Machine-learning estimates, not calculations

InGaZnO4 (space group P2/m), Cd on Ga's site next to Sn on In's site, an ordered alloy by ML-HSE06 hybrid DFT -> association energy for Fermi energy at the valence band edge (energy released on pairing) -0.06 eV
alpha-quartz germanium dioxide (space group P3121, trigonal), complex of a molybdenum atom occupying a germanium lattice site and a tellurium atom occupying an oxygen lattice site by estimated HSE06 hybrid DFT -> association energy for neutral pair from neutral constituents (energy released on pairing) 0.77 eV
4H-silicon carbide, complex of an arsenic atom occupying a silicon lattice site and a manganese interstitial by surrogate HSE06 hybrid DFT -> association energy for As(Si)^{+1} + Mn(i)^{-1} ⇌ (As(Si)-Mn(i))^{0} (energy released on pairing) 0.58 eV
cubic indium oxide, complex of an arsenic atom occupying an indium lattice site and a zinc atom occupying an indium lattice site by ML-predicted HSE06 hybrid DFT -> association energy for As(In)^{+2} + Zn(In)^{-1} ⇌ (As(In)-Zn(In))^{+1} (energy released on pairing) 1.04 eV
hafnium oxide (space group Pca21, orthorhombic), complex of an oxygen monovacancy and a lithium interstitial by surrogate HSE06 hybrid DFT -> association energy for V(O)^{+2} + Li(i)^{+1} ⇌ (V(O)-Li(i))^{+3} (energy released on pairing) -0.02 eV
wurtzite gallium nitride, complex of a carbon atom occupying a gallium lattice site and a carbon interstitial by ML-HSE06 hybrid DFT -> association energy for C(Ga)^{+1} + C(i)^{-1} ⇌ (C(Ga)-C(i))^{0} (energy released on pairing) 3.41 eV
gallium antimonide (space group F-43m, cubic), migration of the rhenium interstitial, zinc-blende, charge state +3 by ML-predicted r2SCAN meta-GGA -> migration barrier 1.3 eV
α-quartz silica (space group P3221, trigonal), complex of an aluminum atom occupying a silicon lattice site and a tellurium atom occupying an oxygen lattice site by ML-predicted HSE06 hybrid DFT -> association energy for neutral pair from neutral constituents (energy released on pairing) 2.55 eV
α-alumina (space group R-3c, rhombohedral), complex of a tin atom occupying an aluminum lattice site and a copper interstitial by surrogate HSE06 hybrid DFT -> association energy for Fermi energy at mid-gap (energy released on pairing) -0.27 eV
zinc blende gallium arsenide (space group F-43m, cubic), complex of a lithium atom occupying a gallium lattice site and a molybdenum atom occupying a gallium lattice site by ML-predicted HSE06 hybrid DFT -> association energy for Li(Ga)^{-1} + Mo(Ga)^{+1} ⇌ (Li(Ga)-Mo(Ga))^{0} (energy released on pairing) 1.02 eV
diamond-cubic germanium (space group Fd-3m, cubic), complex of antimony on a lattice site and a chlorine interstitial by estimated HSE06 hybrid DFT (remark: shallow levels aren't counted) -> transition level ε(+1/0) measured from the VBM 0.41 eV
cubic cadmium telluride, complex of a fluorine interstitial and an oxygen interstitial by ML-predicted HSE06 hybrid DFT -> association energy for neutral pair from neutral constituents (energy released on pairing) 0.43 eV
zinc blende ZnSe, complex of a carbon atom occupying a selenium lattice site and a phosphorus atom occupying a selenium lattice site by estimated HSE06 hybrid DFT -> association energy for C(Se)^{-1} + P(Se)^{-1} ⇌ (C(Se)-P(Se))^{-2} (energy released on pairing) -0.04 eV
cubic diamond (carbon), complex of tin on a lattice site and a chlorine interstitial by ML-estimated HSE06 hybrid DFT -> association energy for Sn(C)^{0} + Cl(i)^{0} ⇌ (Sn(C)-Cl(i))^{0} (energy released on pairing) 0.48 eV
nickel monosilicide (space group Pnma, orthorhombic), diffusion of silicon-site sodium via silicon vacancies, orthorhombic by estimated r2SCAN meta-GGA -> migration barrier 1.98 eV
beta-gallium oxide, complex of a molybdenum atom occupying a gallium lattice site and a manganese interstitial by surrogate HSE06 hybrid DFT (remark: shallow levels aren't counted) -> transition level ε(+5/+4) measured from the VBM 0.75 eV